Surrogate-model predictions

At the estimated r2SCAN+rVV10 level, I41md NbAs(103) on P63mc MgTe(10-10) (remark: this method failed a lab check: work of separation) shows a work of separation of 0.66 J m⁻².
At the estimated r2SCAN+rVV10 level, P63/mmc NiAs(10-10) on C2/m BaBiO3(111) (remark: this method failed a lab check: work of separation) shows a work of separation of 1.44 J m⁻².
At the estimated r2SCAN+rVV10 level, P6/mmm NbAu2 (10-10)/P4/mbm V3B2 (110) shows a work of separation of 5.29 J m⁻².
According to estimated r2SCAN+rVV10, P63/mmc Hf2S(10-12) on P21/c Ba3P14(010) (remark: this method failed a lab check: work of separation) has a work of separation of 2.1 J m⁻².
According to estimated r2SCAN+rVV10, R-3m Bi (0001)/Pm-3m TiRe (111) has a work of separation of 2.41 J m⁻².
At the estimated r2SCAN+rVV10 level, P4_2/mnm Ti2N (210)/P6_3/m Si3N4 (10-10) (remark: this method failed a lab check: work of separation) shows a work of separation of 3.35 J m⁻².
According to estimated r2SCAN+rVV10, Pnma NiGe(001) on F-43m GaP(110) (remark: this method failed a lab check: work of separation) has a work of separation of 1.23 J m⁻².
According to estimated r2SCAN+rVV10, P63/mmc Zr(10-10) on Pm-3m MgPd(110) has a work of separation of 2.84 J m⁻².